Surrogate-model predictions

formula	space group	case	method	migration barrier [eV]
wurtzite GaN	-	Ru_i migration, neutral	ML-DFT-r2SCAN	1.28
zinc-blende ZnS	-	F_i migration, -1 charge state	estimated DFT-r2SCAN	1.24
4H-SiC	-	vacancy-assisted diffusion of substitutional Ca on C sites, -2 charge state	ML-DFT-HSE06	4.16
bixbyite Y2O3	-	Ti_i migration, +3 charge state	surrogate DFT-HSE06	1.93
α-quartz SiO2	-	Be_i migration, neutral	estimated DFT-r2SCAN	1.53
monoclinic HfO2	-	vacancy-assisted diffusion of substitutional Si on O sites, neutral	ML-DFT-r2SCAN	2.9
tetragonal ZrO2	-	Pd_i migration, +3 charge state	ML-predicted DFT-r2SCAN	2.25
zinc-blende ZnSe	-	Ga_i migration, +1 charge state	estimated DFT-r2SCAN	0.91
rutile GeO2	-	interstitial vanadium diffusion, +2 charge state	ML-estimated DFT-r2SCAN	1.15
AlN	P63mc	Ag migration by the interstitial mechanism, wurtzite, charge 0	ML-DFT-r2SCAN	0.7
anatase TiO2	-	Co_i migration, +2 charge state	ML-predicted DFT-HSE06	0.85
rhombohedral YOF	-	Zr_i migration, +2 charge state	ML-predicted DFT-r2SCAN	1.92
cuprite Cu2O	-	As_i migration, -1 charge state	ML-DFT-HSE06	0.62
BAs	F-43m	Ca migration by the vacancy mechanism, zinc-blende, on B's site, paired with a vacancy of B, charge +2	ML-DFT-HSE06	3.46
bixbyite Sc2O3	-	vacancy-assisted diffusion of substitutional B on Sc sites, -3 charge state	surrogate DFT-HSE06	2.17
MgO	Fm-3m	Ge migration by the vacancy mechanism, rock-salt, on Mg's site, paired with a vacancy of Mg, charge -2	ML-predicted DFT-r2SCAN	2.25
zinc-blende GaP	-	Si_i migration, neutral	estimated DFT-r2SCAN	0.79
ZnO	P63mc	Ni migration by the interstitial mechanism, wurtzite, charge 0	ML-predicted DFT-HSE06	0.71
SnO2	P42/mnm	Te migration by the interstitial mechanism, rutile, charge 0	ML-predicted DFT-r2SCAN	0.66
zinc-blende ZnTe	-	Hf_i migration, +1 charge state	ML-estimated DFT-r2SCAN	1.61
β-Si3N4	-	Ag_i migration, +2 charge state	surrogate DFT-HSE06	0.17
Si	Fd-3m	vanadium migration by the interstitial mechanism, diamond-cubic, charge +3	ML-estimated DFT-r2SCAN	1.29
SiGe	F-43m	Zr migration by the interstitial mechanism, ordered zinc-blende, charge +2	ML-predicted DFT-r2SCAN	1.9
ordered ferroelectric Hf0.5Zr0.5O2	-	Y_i migration, +1 charge state	ML-DFT-HSE06	1.9
bulk 2H-MoS2	-	Ta_i migration, +3 charge state	ML-DFT-r2SCAN	1.42
tetragonal SnO	-	Mn_i migration, +1 charge state	estimated DFT-r2SCAN	0.7
zinc-blende BN	-	Au_i migration, neutral	ML-predicted DFT-r2SCAN	1.21